Surrogate-model predictions

I4/mmm TiAl3(001) on I41/a CaZnF4(001) / surrogate r2SCAN+rVV10 (remark: this method failed a lab check: work of separation) / work of separation (WoS): 1.21 J/m^2
cubic ScSb(100) on a fcc Au(110) substrate / surrogate r2SCAN+rVV10 / work of separation (WoS): 1.7 J/m^2
fcc Au(100) on a cubic Fe3O4(100) substrate / surrogate r2SCAN+rVV10 / work of separation (WoS): 1.85 J/m^2
hexagonal HfB2(0001) on an orthorhombic BaPdS2(110) substrate / surrogate r2SCAN+rVV10 (remark: this method failed a lab check: work of separation) / work of separation (WoS): 3.2 J/m^2
cubic LaSn3(110) on a cubic InSb(110) substrate / surrogate r2SCAN+rVV10 (remark: this method failed a lab check: work of separation) / work of separation (WoS): 1.23 J/m^2
tetragonal CoSn2(100) on a tetragonal Zr2Ni(110) substrate / surrogate r2SCAN+rVV10 / work of separation (WoS): 3.02 J/m^2
L12 Ni3Si(111) on a fcc Ni(111) substrate / surrogate r2SCAN+rVV10 / work of separation (WoS): 4.95 J/m^2
C15 HfMo2(100) on a cubic Fe4N(100) substrate / surrogate r2SCAN+rVV10 / work of separation (WoS): 4.98 J/m^2
tetragonal Fe2B(101) on a rhombohedral Bi2Se3(0001) substrate / surrogate r2SCAN+rVV10 (remark: this method failed a lab check: work of separation) / work of separation (WoS): 1.15 J/m^2
rhombohedral CdCl2(0001) on a rhombohedral RbErO2(10-14) substrate / surrogate r2SCAN+rVV10 / work of separation (WoS): 0.35 J/m^2
interface between Cr(110) and anti-CdI2-structured Nb2C(01−12) / surrogate r2SCAN+rVV10 (remark: this method has passed no lab check, and failed one on pairs that react) / interfacial cleavage energy: 3.64 J/m^2
Cmcm NiB(010) on P63/mmc Ti3Al(0001) / surrogate r2SCAN+rVV10 / work of separation (WoS): 3.96 J/m^2
hexagonal Cd(0001) on a C15 YPt2(110) substrate / surrogate r2SCAN+rVV10 / work of separation (WoS): 2.34 J/m^2
fcc Pt(111) on a cubic LaMg(110) substrate / surrogate r2SCAN+rVV10 / work of separation (WoS): 4.6 J/m^2
hexagonal AuSn(10-11) on an orthorhombic Pd2B(110) substrate / surrogate r2SCAN+rVV10 / work of separation (WoS): 2.28 J/m^2
hexagonal Y5Ge3(10-10) on a monoclinic HgCdO2(100) substrate / surrogate r2SCAN+rVV10 (remark: this method failed a lab check: work of separation) / work of separation (WoS): 4.01 J/m^2
tetragonal NbAs(001) on an orthorhombic perovskite NaMgF3(101) substrate / surrogate r2SCAN+rVV10 (remark: this method failed a lab check: work of separation) / work of separation (WoS): 0.97 J/m^2
tetragonal BaSrTi2O6(100) [perovskite (110)] on an orthorhombic LaCrO3(100) substrate / surrogate r2SCAN+rVV10 / work of separation (WoS): 3.05 J/m^2
interface between CuZn(110) and MnP-structured PdSi(111) / surrogate r2SCAN+rVV10 (remark: this method has passed no lab check, and failed one on pairs that react) / interfacial cleavage energy: 2.38 J/m^2
hexagonal HfB2(10-11) on a tetragonal Hf5Te4(110) substrate / surrogate r2SCAN+rVV10 / work of separation (WoS): 1.8 J/m^2
Fm-3m PtIn2(110) on P63/mcm Zr5Si3(10-10) / surrogate r2SCAN+rVV10 / work of separation (WoS): 2.9 J/m^2
WC-type MoP(10-10) on a tetragonal HfO2(101) substrate / surrogate r2SCAN+rVV10 (remark: this method failed a lab check: work of separation) / work of separation (WoS): 1.1 J/m^2
Cu3Au(111) on ZnF2(100) (rutile structure) / surrogate r2SCAN+rVV10 (remark: this method has passed no lab check, and failed one on pairs that react) / interfacial cleavage energy: 0.6 J/m^2
Cmcm BaPd(010) on Pm-3m K3OI(110) / surrogate r2SCAN+rVV10 (remark: this method failed a lab check: work of separation) / work of separation (WoS): 0.45 J/m^2
hexagonal Ru7B3(10-10) on a cubic V3Sb(100) substrate / surrogate r2SCAN+rVV10 / work of separation (WoS): 5.32 J/m^2
TiSi2(021) (Cmcm) on a hcp Os(0001) substrate / surrogate r2SCAN+rVV10 / work of separation (WoS): 4.49 J/m^2
fcc Ag(110) on a monoclinic ZnWO4(110) substrate / surrogate r2SCAN+rVV10 (remark: this method failed a lab check: work of separation) / work of separation (WoS): 0.87 J/m^2
cubic HoTl(110) on a C15 LuIr2(110) substrate / surrogate r2SCAN+rVV10 / work of separation (WoS): 3.64 J/m^2
β′-NbRu(111) on a tetragonal MoSi2(001) substrate / surrogate r2SCAN+rVV10 / work of separation (WoS): 4.74 J/m^2
TiSi2(001) (Cmcm) on a cubic Fe(100) substrate / surrogate r2SCAN+rVV10 / work of separation (WoS): 4.77 J/m^2
fcc Al(100) on a rutile IrO2(101) substrate / surrogate r2SCAN+rVV10 / work of separation (WoS): 4.5 J/m^2
cubic Ti2C(100) on a D03 LaMg3(100) substrate / surrogate r2SCAN+rVV10 / work of separation (WoS): 1.83 J/m^2